Estimates from a network trained on simulations for real and hypothetical materials (not simulated directly):

With ML-HSE06, we obtain for Mg8Cd7SnO16 [P-1] a predicted band gap of 1.2 eV.
Calculations on rhombohedral In₉La₇O₂₄ [R3̄] with ML-HSE06 yield a predicted band gap of 3.8 eV.
With ML-HSE06, we obtain for tetragonal Ag₂Br₄Zn [I4̄2m] a predicted band gap of 3.2 eV.
Calculations on Mn3Ti3Sr8 [R-3m] with ML-HSE06 yield a predicted band gap of 0.0 eV.
Calculations on tetragonal Cd₈HgTe₁₀Zn [I4̄m2] with ML-DD-RSH-CAM with spin-orbit coupling yield a predicted band gap of 1.4 eV.
Calculations on monoclinic Al₃CaInO₇ [C2] with ML-HSE06 yield a predicted band gap of 5.0 eV.
With ML-HSE06, we obtain for tetragonal thallium tin trichloride [P4̄m2] a predicted band gap of 3.1 eV.
Calculations on monoclinic Bi₂F₂O₈Sn₃ [P2₁/c] with ML-HSE06+D3 yield a predicted band gap of 3.9 eV.
Calculations on triclinic AsBe₆P₉Sb₆ [P1̄] with ML-HSE06 yield a predicted band gap of 0.7 eV.
Calculations on monoclinic lithium metagermanate [C2/c] with an ML model of an optimally tuned hybrid with spin-orbit coupling yield a predicted band gap of 7.5 eV.
With ML-HSE06, we obtain for monoclinic AlGaNi₂S₅ [Cm] a predicted band gap of 1.9 eV.
With ML-HSE06, we obtain for TlCd5O(OH)6F5 [Pm] a predicted band gap of 2.5 eV.
Calculations on monoclinic Cu₈Hg₃MoSe₈Sn₄Te₈ [Cm] with ML-HSE06 yield a predicted band gap of 0.1 eV.
Calculations on La2Ni3ZnSb4 [P-4m2] with ML-HSE06 yield a predicted band gap of 0.0 eV.
Calculations on rhombohedral O₁₄Ti₂V₄Zn [R3m] with ML-HSEsol yield a predicted band gap of 1.9 eV.
With ML-HSE06, we obtain for rhombohedral CH₃NH₃TlGe₂Br₆ [R3] a predicted band gap of 2.6 eV.
Calculations on orthorhombic MoN₄Sc₄ [Cmcm] with ML-HSE06 yield a predicted band gap of 0.0 eV.
Calculations on trigonal B₃N₃Na₂S₄Sn₃ [P321] with ML-HSE06 yield a predicted band gap of 1.8 eV.
Calculations on monoclinic K₂NpS₆Y₂ [C2/m] with ML-HSE06 yield a predicted band gap of 3.0 eV.
Calculations on monoclinic Bi₂CaS₆Zr [C2/c] with an ML model of an optimally tuned hybrid with spin-orbit coupling yield a predicted band gap of 2.0 eV.
With ML-HSE06+D3, we obtain for K2Ag2TiS4 [P-1] a predicted band gap of 2.7 eV.
With ML-HSE06, we obtain for tetragonal Cl₅CsSn₂ [I4/mcm] a predicted band gap of 3.8 eV.
With ML-HSE06, we obtain for orthorhombic KO₈Ta₂V [Imm2] a predicted band gap of 3.7 eV.
Calculations on cubic cadmium aluminate [Fd3̄m] with ML-HSE06 yield a predicted band gap of 4.5 eV.